These calculated values have been blurred a little, so none is exact

Calculations on a complex of a vacant Si site and interstitial H in SiGe, ordered as zinc blende (the real alloy is random) with approximate HSE06 yield a distance of the 0/-1 level below the conduction band of 0.43 eV.
Calculations on Sr on Hf's site next to interstitial F in monoclinic HfO2 (P21/c) with approximate HSE06 (remark: Sr_Hf–F_i(0) can rearrange into a lower defect; the host may rearrange around Sr_Hf–F_i(0); Sr_Hf–F_i(-1) can rearrange into a lower defect; the host may rearrange around Sr_Hf–F_i(-1); Sr_Hf–F_i can rearrange into a lower defect) yield a distance of the 0/-1 level below the conduction band of 5.32 eV.
Calculations on N substituting for Se directly beside substitutional Mo on the W site in 2H-WSe2 with approximate HSE06 yield a ε(0/-1) measured down from the conduction band edge of 1.35 eV.
Calculations on the first-neighbour pair formed by Li on the Ga sublattice and Al at a site normally held by Ga in β-Ga2O3 with approximate HSE06 yield a transition level below conduction band (0/-1) of 2.71 eV.
With approximate HSE06, we obtain for a nearest-neighbor pair of a missing In atom and N substituting for O in crystalline InGaZnO4, with Ga and Zn ordered in rows a transition level below conduction band (0/-3) of 0.5 eV.
With approximate HSE06, we obtain for the F_C-P_C pair in 4H-SiC a depth of the +2/+1 level below the CBM of 0.84 eV.
Calculations on the nearest-neighbour configuration of Nb occupying one Zr site and Sr on the Zr sublattice in monoclinic ZrO2 with approximate HSE06 yield a charge transition level (-2/-3) below the conduction band minimum of 0.68 eV.
Calculations on a complex of S on the N sublattice and Li substituting for Ga at nearest-neighbour separation in wurtzite GaN (P63mc) with approximate HSE06 yield a transition level below conduction band (+1/0) of 2.58 eV.
Calculations on the nitrogen vacancy beside hafnium in place of one silicon atom in β-Si3N4 (P63/m) with approximate HSE06 yield an energy of the 0/-1 transition below the conduction band bottom of 2.78 eV.
Calculations on the C_N-O_N pair in sinoite (Si2N2O) with approximate HSE06 (remark: C_N–O_N(0) has rearranged away from the named sites) yield a transition level below conduction band (0/-2) of 1.58 eV.